| Compound | Symmetry | Case | Method | Defect formation enthalpy ΔH$_{f}$ [eV] |
|---|---|---|---|---|
| BaLiP$_{3}$O$_{9}$ | P2$_{1}$2$_{1}$2$_{1}$ | neutral P vacancy, phosphorus-rich environment | ML-r2SCAN | 10.77 |